{"formula": "junction between In0.8125Al0.1875As0.1875Sb0.8125 and indium antimonide, coherently strained to (001)-oriented CdTe", "xc": "ML-HSE06+SOC", "remark": "this method failed a lab check", "CBO (InSb relative to In0.8125Al0.1875As0.1875Sb0.8125) [eV]": 0.02}
{"formula": "junction between In0.5625Al0.4375As0.8125P0.1875 and In0.8125Al0.1875P0.6875Sb0.3125, coherently strained to (001)-oriented InP", "xc": "ML-HSE06+SOC", "remark": "this method failed a lab check", "CBO (In0.8125Al0.1875P0.6875Sb0.3125 relative to In0.5625Al0.4375As0.8125P0.1875) [eV]": -0.02}
{"formula": "junction between AlGaAs (31.25% Al) and InAlP (50% In), coherently strained to (001)-oriented GaAs", "xc": "ML-HSE06+SOC", "remark": "this method failed a lab check", "CBO (In0.5Al0.5P relative to Al0.3125Ga0.6875As) [eV]": -0.12}
{"formula": "junction between GaAsP (25% P) and gallium arsenide, coherently strained to (110)-oriented GaAs", "xc": "ML-HSE06+SOC", "remark": "this method failed a lab check", "CBO (GaAs relative to GaAs0.75P0.25) [eV]": -0.08}
{"formula": "junction between GaAsSb (87.5% Sb) and ZnMgS (75% Zn), coherently strained to (001)-oriented InP", "xc": "ML-HSE06+SOC", "remark": "this method failed a lab check", "CBO (Zn0.75Mg0.25S relative to GaAs0.125Sb0.875) [eV]": -0.12}
{"formula": "junction between aluminum arsenide and In0.3125Al0.25Ga0.4375As0.75Sb0.25, coherently strained to (110)-oriented Ge", "xc": "ML-HSE06+SOC", "remark": "this method failed a lab check", "CBO (In0.3125Al0.25Ga0.4375As0.75Sb0.25 relative to AlAs) [eV]": -0.10}
{"formula": "junction between InAlAs (18.75% In) and In0.3125Al0.375Ga0.3125As, coherently strained to (001)-oriented GaAs", "xc": "ML-HSE06+SOC", "remark": "this method failed a lab check", "CBO (In0.3125Al0.375Ga0.3125As relative to In0.1875Al0.8125As) [eV]": -0.10}
{"formula": "junction between AlAsSb (87.5% Sb) and HgMgSe (62.5% Hg), coherently strained to (001)-oriented In0.75Ga0.25As", "xc": "ML-HSE06+SOC", "remark": "this method failed a lab check", "CBO (Hg0.625Mg0.375Se relative to AlAs0.125Sb0.875) [eV]": -1.34}